These calculated values have been blurred a little, so none is exact.

For In-site Mg complexed with P-site S in zinc-blende InP, approximate r2SCAN gives the lowest calculated energy vs. the NN pair (charge 0, separation 4.9 Å) as 0.25 eV.
The predicted lowest calculated energy vs. the NN pair (charge +3, separation 3.68 Å) for Sc-site Zr complexed with an O vacancy defect in C-type Sc2O3, using approximate r2SCAN, is about -0.5 eV.
The approximate r2SCAN result for the lowest calculated energy vs. the NN pair (charge +1, separation 4.54 Å) of Ga-site Be complexed with N-site F in wurtzite GaN (P63mc, hexagonal) is 0.98 eV.
[approximate r2SCAN] The lowest calculated energy vs. the NN pair (charge -1, separation 3.28 Å) for Ga on Al's site next to N on O's site in theta-Al2O3 (C2/m) is 0.43 eV.
The approximate r2SCAN prediction for the lowest calculated energy vs. the NN pair (charge +1, separation 3.85 Å) of B on a lattice site complexed with Se on a lattice site in diamond cubic Si (Fd-3m, cubic) is 0.17 eV.
Within the approximate r2SCAN approximation, the lowest calculated energy vs. the NN pair (charge -1, separation 4.21 Å) for Al-site Ga complexed with O-site N in θ-Al2O3 (C2/m, monoclinic) takes the value 0.46 eV.
If approximate r2SCAN is used for B on Si's site next to Sb on Si's site in diamond cubic Si (Fd-3m), the resulting lowest calculated energy vs. the NN pair (charge 0, separation 3.85 Å) is about 0.06 eV.
